Surrogate-model predictions

| crystal | space group | system | theory | remark | result |
|---|---|---|---|---|---|
| molybdenite (molybdenum disulphide) | No. 194 | (Cl_S + Ni_i) complex | ML-hybrid DFT (HSE06) | - | binding energy (energy cost of separating the pair) for Cl_S[+] + Ni_i[0] -> (Cl_S-Ni_i)[+] 0.05 eV |
| cubic indium(III) oxide | - | (Ti_In + Li_i) complex | ML-predicted hybrid DFT (HSE06) | - | binding energy (energy cost of separating the pair) for Ti_In[+] + Li_i[+] -> (Ti_In-Li_i)[2+] -0.24 eV |
| silicon | - | (Zn_Si + Fe_i) complex | ML-hybrid DFT (HSE06) | shallow levels aren't counted | (0/−) defect level above the top of the valence band 0.63 eV |
| theta-Al2O3 | C2/m | C on Al's site next to interstitial Ni | ML-predicted hybrid DFT (HSE06) | - | binding energy (energy cost of separating the pair) for neutral defects 2.01 eV |
| gallium(III) nitride | - | (Na_Ga + v_N) complex | ML-predicted hybrid DFT (HSE06) | shallow levels aren't counted | (+/−) defect level above the top of the valence band 1.31 eV |
| zinc(II) selenide | - | Mo hopping between interstitial positions, charge state +1 | ML-estimated hybrid DFT (HSE06) | - | migration barrier 0.73 eV |
| zinc(II) oxide | - | (N_O + Sn_Zn) complex | surrogate hybrid DFT (HSE06) | - | binding energy (energy cost of separating the pair) for Fermi level at the conduction band minimum 1.59 eV |
| aluminum nitride | - | Cr hopping between interstitial positions, charge state +1 | estimated DFT (r2SCAN) | - | migration barrier 2.13 eV |
| aluminum arsenide | - | (Ni_Al + H_i) complex | ML-predicted hybrid DFT (HSE06) | shallow levels aren't counted | (0/2−) defect level above the top of the valence band 1.57 eV |
| rhombohedral LAO | No. 167 | (v_O + C_i) complex | surrogate hybrid DFT (HSE06) | shallow levels aren't counted | (+/0) defect level above the top of the valence band 3.46 eV |
| β-gallium(III) oxide | No. 12 | (P_O + Ti_Ga) complex | ML-estimated hybrid DFT (HSE06) | shallow levels aren't counted | (2+/0) defect level above the top of the valence band 2.19 eV |
| hafnon (hafnium orthosilicate) | - | (Mo_Hf + N_O) complex | ML-predicted hybrid DFT (HSE06) | - | binding energy (energy cost of separating the pair) for Fermi level in the middle of the gap 0.95 eV |
| cubic boron arsenide | - | (Sr_B + Cu_i) complex | surrogate hybrid DFT (HSE06) | - | binding energy (energy cost of separating the pair) for neutral defects 1.95 eV |
| wurtzite BeO | P63mc | F on O's site next to Re on Be's site | surrogate hybrid DFT (HSE06) | - | binding energy (energy cost of separating the pair) for F_O[−] + Re_Be[3−] -> (F_O-Re_Be)[4−] 2.19 eV |
| zinc-blende InP | F-43m | F on P's site next to Zn on In's site | ML-hybrid DFT (HSE06) | - | binding energy (energy cost of separating the pair) for F_P[2+] + Zn_In[−] -> (F_P-Zn_In)[+] 1.06 eV |
| rutile germania | No. 136 | (Zn_Ge + Cr_i) complex | surrogate hybrid DFT (HSE06) | - | binding energy (energy cost of separating the pair) for neutral defects 6.4 eV |